Estimated by a model fitted to DFT

monoclinic HfO₂, (Zr_Hf + Beᵢ) complex by surrogate HSE06 => pairing energy (energy released on pairing) for neutral defects 0.11 eV
3C-SiC (F-43m), N on C's site next to Pd on C's site by ML-predicted HSE06 (remark: shallow levels aren't counted) => (2+/+) charge transition level above the VBM 0.67 eV
AlN (aluminum nitride), (Zn_Al + Crᵢ) complex by ML-predicted HSE06 (remark: shallow levels aren't counted) => (3+/2+) charge transition level above the VBM 0.07 eV
θ-Al₂O₃, (C_O + Beᵢ) complex by estimated HSE06 => pairing energy (energy released on pairing) for neutral defects 5.29 eV
Y3Al5O12 (Ia-3d), As migration by the interstitial mechanism, garnet, charge +5 by ML-estimated HSE06 => migration barrier 1.74 eV
rutile GeO2 (P42/mnm), Si on O's site next to Zr on Ge's site by estimated HSE06 => pairing energy (energy released on pairing) for Si_O⁻ + Zr_Ge⁰ → (Si_O-Zr_Ge)⁻ -0.3 eV
GaN (gallium nitride), I hopping between interstitial positions, q=+3 by surrogate r2SCAN => migration barrier 1.47 eV
ordered Hf₀.₅Zr₀.₅O₂ (#7), (S_O + V_Zr) complex, an ordered alloy by estimated HSE06 (remark: shallow levels aren't counted) => (4+/2+) charge transition level above the VBM 1.93 eV
m-ZrO₂, (Hᵢ + Naᵢ) complex by ML-HSE06 => pairing energy (energy released on pairing) for Hᵢ⁻ + Naᵢ⁺ → (Hᵢ-Naᵢ)⁰ 0.5 eV
GaAs (gallium arsenide), (Cl_As + Te_As) complex by estimated HSE06 => pairing energy (energy released on pairing) for Cl_As⁰ + Te_As⁺ → (Cl_As-Te_As)⁺ 0.3 eV
Si, (Se_Si + Liᵢ) complex by ML-estimated HSE06 => pairing energy (energy released on pairing) for EF at midgap 0.16 eV
A-type La₂O₃, (P_La + Beᵢ) complex by estimated HSE06 => pairing energy (energy released on pairing) for P_La³⁻ + Beᵢ⁰ → (P_La-Beᵢ)³⁻ 1.51 eV
GaP (gallium phosphide), S hopping between interstitial positions, q=+1 by ML-estimated r2SCAN => migration barrier 1.22 eV
β-Ga2O3 (C2/m), Mo on Ga's site next to Si on Ga's site by ML-HSE06 => pairing energy (energy released on pairing) for Mo_Ga²⁺ + Si_Ga⁺ → (Mo_Ga-Si_Ga)³⁺ -0.62 eV
hexagonal BN, (In_B + Sr_B) complex by ML-HSE06 (remark: shallow levels aren't counted) => (+/0) charge transition level above the VBM 1.76 eV
α-quartz SiO₂, (Ge_Si + Beᵢ) complex by ML-predicted HSE06 => pairing energy (energy released on pairing) for Ge_Si⁰ + Beᵢ²⁺ → (Ge_Si-Beᵢ)²⁺ 0.1 eV
2H-WSe₂, (Ba_W + Ti_W) complex by estimated HSE06 => pairing energy (energy released on pairing) for Ba_W⁰ + Ti_W⁻ → (Ba_W-Ti_W)⁻ 1.01 eV
C54 TiSi₂ (#70), F hopping between interstitial positions by surrogate r2SCAN => migration barrier 0.9 eV